Estimates from a network trained on simulations for materials that may not exist (not simulated directly):

Crystal	Space group	Method	Elastic modulus c12 [GPa]
KAuF4	I4/mcm	ML-r2SCAN	20
NiIr6In5	Immm	ML-r2SCAN	161
La2ZrIr4Ge3	P-4m2	ML-r2SCAN	123
Rh6Ga5	I4/mmm	ML-r2SCAN	151
ZrZn22	Fd-3m	ML-r2SCAN	70
ZrRh4In3	I4/mmm	ML-r2SCAN	114
Ba2Sr4Ca4Y5In5	P3	ML-r2SCAN	18
PtAl2	Fm-3m	ML-r2SCAN	119
La8CuIr5	I-4	ML-r2SCAN	48
GaScS2	C2/c	ML-r2SCAN+rVV10	23
YZrSc2As2S2	F222	ML-r2SCAN	48
LaCaB3O7	Cmme	ML-r2SCAN	105
VFeAg2AsF7	P2	ML-r2SCAN	42
BaRh2AgAs	P21/m	ML-r2SCAN	66
Ba2Ag2SbAs	P-6m2	ML-r2SCAN+rVV10	40
Fe2CrV3(AsO4)6	P1	ML-r2SCAN+U	112
La2Ag2Si	Cmcm	ML-r2SCAN	46
MgLa2ZnO	P4/mmm	ML-r2SCAN+rVV10	45
LaSiAl	Pnma	ML-r2SCAN	44
SrCu2P2	P4/nmm	ML-r2SCAN	60
Co5Ge	Cmmm	ML-r2SCAN	160
MgCu8Sn3	P3m1	ML-r2SCAN	85
Mg5Sc4Al4	C2/m	ML-r2SCAN	42
Cu3NiO(VO4)2	P21/c	ML-r2SCAN+U	80